Surrogate-model predictions

Compound & Space group & System & Theory & Result \\
\hline
HfO2 & Pca21 & Ca on Hf's site next to P on Hf's site & estimated HSE06 & pairing energy (positive = bound) for $\mathrm{Ca_{Hf}}^{0}$ + $\mathrm{P_{Hf}}^{+1}$ → ($\mathrm{Ca_{Hf}}$-$\mathrm{P_{Hf}}$)$^{+1}$ 1.09 eV \\
zinc-blende Si$_{0.5}$Ge$_{0.5}$ & F$\bar{4}$3m, no. 216 & defect pair of As replacing Si and interstitial Mn, atomically ordered alloy & estimated HSE06 & pairing energy (positive = bound) for Fermi level at the valence band maximum -0.47 eV \\